ZrAsS (Immm, No. 71) by ML-r²SCAN => ρλ 58.9 ×10⁻¹⁶ Ω m²
Sc6RuRh5 (Immm, No. 71) by ML-r²SCAN => ρλ 18.8 ×10⁻¹⁶ Ω m²
MgCu4SiTe3 (R-3m, No. 166) by ML-r2SCAN+rVV10 => ρλ 54.8 ×10⁻¹⁶ Ω m²
Ca24FeRu5O36 (P-3, No. 147) by ML-r²SCAN => ρλ 299 ×10⁻¹⁶ Ω m²
NbPd3 (Pm-3m, No. 221) by ML-r²SCAN => ρλ 10.7 ×10⁻¹⁶ Ω m²
ScTi4Te8 (P4mm, No. 99) by ML-r²SCAN => ρλ 64.3 ×10⁻¹⁶ Ω m²
Ta3Cd2Cu6O14 (R-3c, No. 167) by ML-r²SCAN => ρλ 108 ×10⁻¹⁶ Ω m²
YLiAg4 (Pmmm, No. 47) by ML-r²SCAN => ρλ 12.7 ×10⁻¹⁶ Ω m²
CaMg3Al8 (R3m, No. 160) by ML-r²SCAN => ρλ 11.2 ×10⁻¹⁶ Ω m²
Sc2MgAu3 (P-3m1, No. 164) by ML-r²SCAN => ρλ 13.7 ×10⁻¹⁶ Ω m²
Li4AlPd5 (P312, No. 149) by ML-r²SCAN => ρλ 15.7 ×10⁻¹⁶ Ω m²
CaHoNi4Ge2 (P2/m) by ML-r²SCAN => ρλ 11.8 ×10⁻¹⁶ Ω m²
Ta4TiNi2B3C (C2/m) by ML-r²SCAN => ρλ 17.4 ×10⁻¹⁶ Ω m²
ScYPt5Si2 (P4/mmm, No. 123) by ML-r²SCAN => ρλ 27.0 ×10⁻¹⁶ Ω m²
Ti2RhW (P4/mmm) by ML-r²SCAN => ρλ 10.5 ×10⁻¹⁶ Ω m²
Zn12Cu6AgRuPt7 (R3m, No. 160) by ML-r²SCAN => ρλ 14.2 ×10⁻¹⁶ Ω m²
ScPd3C (Pm-3m, No. 221) by ML-r²SCAN => ρλ 12.9 ×10⁻¹⁶ Ω m²
Y2Co2Zn3 (C2/m) by ML-r²SCAN => ρλ 24.2 ×10⁻¹⁶ Ω m²
TiPtMg2Zn (P2_1/m, No. 11) by ML-r²SCAN => ρλ 20.9 ×10⁻¹⁶ Ω m²
Au3Ga (Pmmn, No. 59) by ML-r²SCAN => ρλ 10.2 ×10⁻¹⁶ Ω m²
Eu2YAlCuGe3 (P3m1, No. 156) by ML-r²SCAN => ρλ 45.0 ×10⁻¹⁶ Ω m²
La4CuAl12 (Im-3m, No. 229) by ML-r²SCAN => ρλ 22.4 ×10⁻¹⁶ Ω m²
Ta4Nb2V3PdS8 (P2_1/m, No. 11) by ML-r2SCAN+rVV10 => ρλ 40.6 ×10⁻¹⁶ Ω m²
CoNi2Pt9 (P4/mmm) by ML-r²SCAN => ρλ 7.3 ×10⁻¹⁶ Ω m²